Surrogate-model predictions

P-6m2 WC(10-11) on Pm-3m NbRh3(110) was studied in ML-estimated r2SCAN+rVV10, where its work of separation per unit area equals 4.99 J/m^2. the cubic BaF2(111)/trigonal SrMg2As2(0001) interface was studied in ML-estimated r2SCAN+rVV10, where its work of separation per unit area equals 1.24 J/m^2. Within ML-estimated r2SCAN+rVV10, the hexagonal Ti3SiC2(0001)/trigonal CaZn2As2(0001) interface (remark: this method failed a lab check: work of separation) is found to have a work of separation per unit area of 2.78 J/m^2. the cubic ZrRu(110)/cubic CaO(100) interface was studied in ML-estimated r2SCAN+rVV10 (remark: this method failed a lab check: work of separation), where its work of separation per unit area equals 1.16 J/m^2. Within ML-estimated r2SCAN+rVV10, the cubic Nb(110)/tetragonal Ca4P2O(101) interface (remark: this method failed a lab check: work of separation) is found to have a work of separation per unit area of 1.83 J/m^2. Within ML-estimated r2SCAN+rVV10, the cubic AuZn(110)/rhombohedral Sb(0001) interface is found to have a work of separation per unit area of 0.76 J/m^2. the hexagonal Tm(10-10)/hexagonal Ti2InN(0001) interface was studied in ML-estimated r2SCAN+rVV10, where its work of separation per unit area equals 3.23 J/m^2. Within ML-estimated r2SCAN+rVV10, P-3m1 TiTe2(0001) on Pm-3m RuAl(111) is found to have a work of separation per unit area of 2 J/m^2. Within ML-estimated r2SCAN+rVV10, the orthorhombic BaPd(111)/hexagonal MoP(10-10) interface is found to have a work of separation per unit area of 2.15 J/m^2. the trigonal SrMg2As2(0001)/cubic GaAs(111)B interface was studied in ML-estimated r2SCAN+rVV10, where its work of separation per unit area equals 1.15 J/m^2. Within ML-estimated r2SCAN+rVV10, I4/mcm Fe2B(001) on Fd-3m YNi2(100) is found to have a work of separation per unit area of 4.42 J/m^2. the orthorhombic Pd3Te2(010)/orthorhombic ZrGe2(001) interface was studied in ML-estimated r2SCAN+rVV10, where its work of separation per unit area equals 2.37 J/m^2. Within ML-estimated r2SCAN+rVV10, the cubic LiTl(111)/cubic NdB6(111) interface is found to have a work of separation per unit area of 1.27 J/m^2. Within ML-estimated r2SCAN+rVV10, Fd-3m TiW(110) [bcc (110)] on P63/mmc Ho(0001) is found to have a work of separation per unit area of 3.31 J/m^2. Within ML-estimated r2SCAN+rVV10, the hexagonal Ti(0001)/tetragonal NiF2(110) interface (remark: this method failed a lab check: work of separation) is found to have a work of separation per unit area of 1.71 J/m^2. Within ML-estimated r2SCAN+rVV10, the tetragonal CuAlS2(110)/cubic YPtSb(110) interface is found to have a work of separation per unit area of 1.06 J/m^2.